Surrogate-model predictions

| Formula | Functional | Remark | Work of separation W_sep [J/m2] |
|---|---|---|---|
| film of orthorhombic RbO(001) on rock-salt LiF(100) | ML-estimated r²SCAN+rVV10 | - | 0.16 |
| Im-3m Fe(110) on I4/mmm Ba3In2O6(001) | ML-estimated r²SCAN+rVV10 | this method failed a lab check: work of separation | 1.06 |